Properties predicted by machine learning for materials that may not exist (not simulated directly):

Co1 Fe4 P1 in P4/mmm, No. 123, (001) surface plane by ML-DFT (PBEsol) -> work function 5.16 eV
CuZnZr4N3 in P3m1, (0001) surface by an ML model of the study of adsorption in HSE06 (starting from r²SCAN's structures) -> adsorption energy of H by HSE06 -0.53 eV
Ta1 Ti7 in Im-3m, No. 229 by ML-r2SCAN meta-GGA -> shear modulus 29.0 GPa
HfSiO₄ with a RuZn overlayer by ML-r2SCAN meta-GGA (remark: a learned potential made the glass; this method failed a lab check) -> effective work function 4.13 eV
Fe1 Fr4 Po4 Sr1 in I222, No. 23, (010) surface plane by ML-r²SCAN+rVV10 -> surface energy 0.21 J/m²
ordered InAs₀.₇₅P₀.₂₅ in Pmm2, No. 25, magnesium in an interstitial position (Mgᵢ) by an ML model of the study of a defect (r²SCAN+rVV10, against HSE06's band edges) (remark: further charges may be stable) -> defect's formation energy in mid-gap, under the growth that favours it 0.87 eV
Hf2 N4 Ti1 in P-3m1, No. 164 by ML-r²SCAN, without spin-orbit coupling, over all directions -> mean electron mass 0.75 electron masses
melt-quenched amorphous Ga₁₃Ge₆₆Se₂₁ by an ML model of a learned potential -> density 4.83 g/cm³
melt-quenched amorphous Ta₀.₆₄Al₀.₃₆O₁.₂₅₄N₀.₅₉ by ML-r²SCAN+rVV10 (remark: a learned potential made the glass) -> formation energy -2.46 eV/atom
Pmc2₁ AlGaN₂(100) [wurtzite (11-20)] on a Fdd2 PdF₄(100) substrate by ML-r²SCAN+rVV10 (remark: this method failed a lab check) -> work of separation 3.31 J/m²
YGeF7 in Pmmn by ML-r²SCAN and r²SCAN+rVV10 -> electronic permittivity 2.15
Al2 Nd2 O7 Sr1 in I4/mmm, No. 139, missing oxygen atom (VO) by ML-HSE06 hybrid DFT (remark: further charges may be stable; 4f levels left out) -> transition level above valence band (+1/0) 4.10 eV
Nd2SnO in P4/nmm by ML-r2SCAN meta-GGA -> bulk modulus 74 GPa
Ga1 P1 in P6₃mc, No. 186, rhodium substitutional on phosphorus (RhP), in the growth environment that most promotes this defect by ML-r²SCAN with HSE06 band edges (remark: further charges may be stable) -> formation energy with Fermi level in mid gap 2.35 eV
Ge1 O3 Zn1 in R3c, No. 161, aluminum substitutional on zinc (AlZn) by ML-r²SCAN with HSE06 band edges (remark: further charges may be stable) -> transition level above valence band (+1/0) 3.66 eV
O7 Te2 Ti3 Y2 in Amm2, No. 38 by ML-HSE06 hybrid DFT -> energy of formation -2.93 eV per atom